Approximate values from a learned model for possibly hypothetical materials:

We ran ML-r2SCAN+U on the (011) surface of NiGeV4O12 in P1 and found that its occupied surface-state level above the bulk VBM is 0.383 eV. When CaNb3Sr4O12 in Im-3m is calculated with ML-r2SCAN+U (remark: probably metallic, and in good metals electrons carry most of the heat), the κ_min is 1.41 W/(m K). When a Te-on-S substitution in Mg15GeSe8S8 in Fmm2 is calculated with ML-HSE06 hybrid DFT (remark: further charges may be stable), the (0/−) defect level below the bottom of the conduction band is 0.01 eV. When NaSeP2O8 in C2/m is calculated with ML-r2SCAN+U shifted to the HSE06 gap, the 589 nm refractive index is 2.00. We ran ML-r2SCAN shifted to the HSE06 gap on WSc2Sr3O9 in P-3m1 and found that its direct-transition absorption coefficient α(589 nm) is 0.0 per μm. We ran ML-r2SCAN meta-GGA on PdTaMn2 in I4/mmm and found that its cohesive energy per atom with spin-orbit coupling (SOC) is 4.68 eV/atom. When Ag3Co3Cr2 in Pm is calculated with ML-r2SCAN meta-GGA, the cohesive energy per atom with spin-orbit coupling (SOC) is 3.48 eV/atom. We ran ML-r2SCAN+U on FeAsP4O14 in P1 and found that its elastic modulus c44 is 44.7 GPa. We ran ML-r2SCAN shifted to the HSE06 gap on Ag2PbF8 in I422 and found that its Abbe coefficient is 9.3. When BaCuSeF in C222 is calculated with ML-r2SCAN meta-GGA, the sub-bandgap reflectance is 0.159. When SrAl2O4 in P21/m is calculated with ML-r2SCAN shifted to the HSE06 gap, the direct-transition absorption coefficient α(589 nm) is 0.0 per μm. We ran ML-r2SCAN+rVV10 on AgCu2Y2 in Cmmm and found that its colour parameter L* is 78.2. When Rh2HgSiSe3S in Cm is calculated with ML-r2SCAN meta-GGA, the largest gap in the vibrational density of states (VDOS) is 101 1/cm. We ran ML-r2SCAN meta-GGA on La2MnIr4As3 in P-4m2 and found that its bulk modulus of elasticity is 161 GPa. We ran ML-r2SCAN meta-GGA on ScGeAsO6 in P42nm and found that its electron eff. mass (ab plane) is 0.52 m_e. We ran ML-r2SCAN+rVV10 on SbSe2Br6 in P-1 and found that its bulk modulus of elasticity is 10 GPa. We ran ML-r2SCAN meta-GGA on MgTi3Si6Ir12 in Pmm2 and found that its 633 nm reflectance is 51.3 %. We ran ML-r2SCAN meta-GGA on Y4InSbS9 in Aea2 and found that its total magnetic moment per atom is 0.000 μ_B/atom. We ran ML-r2SCAN meta-GGA on RhLa2CaSm in P4/mmm and found that its ρλ is 17.7 ×10⁻¹⁶ Ω m². When Bi3Ta6CrS6 in C2/m is calculated with ML-r2SCAN meta-GGA, the cohesive energy Ec is 5.44 eV/atom. We ran ML-r2SCAN meta-GGA on GaIn2Pd2 in P21/m and found that its imaginary dielectric function ε2 (interband only) at 5 eV is 6.31. When In2SeF2 in C2/m is calculated with ML-r2SCAN+rVV10 shifted to the HSE06 gap, the predicted offset of the absorption onset above the band gap is 0.327 eV. We ran ML-r2SCAN+rVV10 shifted to the HSE06 gap on C5H6N2O5 in P-1 and found that its optical absorption edge at 10 μm⁻¹ (direct transitions only) is 4.14 eV. When the (001) surface of Mg8Al10O41B12 in P-1 is calculated with ML-r2SCAN meta-GGA, the half the trace of the surface stress tensor (tensile positive) is 0.12 N/m. When Ba3TiIrO7 in Cmcm is calculated with ML-r2SCAN meta-GGA, the total magnetic moment per atom is 0.013 μ_B/atom. We ran ML-r2SCAN meta-GGA on Al2GaIr2NiZr3 in P4/nmm and found that its ρλ is 22.1 ×10⁻¹⁶ Ω m². We ran ML-r2SCAN+rVV10 on PdIr2Al2Nb3Se14 in Imma and found that its cohesive energy Ec is 4.60 eV/atom. When La4CaS7 in Cm is calculated with ML-r2SCAN shifted to the HSE06 gap, the optical absorption edge at 1 μm⁻¹ (direct transitions only) is 2.75 eV. When SnRbKTe2Se in C2/m is calculated with ML-r2SCAN+rVV10, the predicted lowest direct energy gap with spin–orbit effects is 1.52 eV. We ran ML-r2SCAN meta-GGA on PmBa2SbO6 in R-3 and found that its vibrational Helmholtz free energy at 298 K is 12 meV/atom. When ZnCaBa in P4/nmm is calculated with ML-r2SCAN meta-GGA, the resistivity–mean free path product along the worst axis is 32.3 ×10⁻¹⁶ Ω m². We ran ML-r2SCAN+rVV10 shifted to the HSE06 gap on C24H30B2N2O2 in P-1 and found that its long-wavelength birefringence is 0.49.